Machine-learning estimates, not calculations

| Crystal | Case | Functional | Remark | Trap depth Ec − Et (+/2+) [eV] |
|---|---|---|---|---|
| monoclinic HfO2 | Lu(Hf)-Mg(Hf) | estimated hybrid DFT (HSE06) | shallow levels aren't counted | 5.52 |